Estimated by a model fitted to DFT

CsO(010)/Bi$_2$O$_2$Se(103) stack; ML-r²SCAN+rVV10; work of separation: 0.6 J m-2
Fm-3m ScS(100) on I4/mmm Na2HgO2(001); ML-r²SCAN+rVV10 (remark: this method failed a lab check: work of separation); work of separation: 1.1 J m-2
Cs$_2$PtC$_2$(11$\bar{2}$0)/SrCO$_3$(101) stack; ML-r²SCAN+rVV10; work of separation: 0.6 J m-2
RbLuS$_2$(0001)/RuAl$_2$(001) stack; ML-r²SCAN+rVV10; work of separation: 0.3 J m-2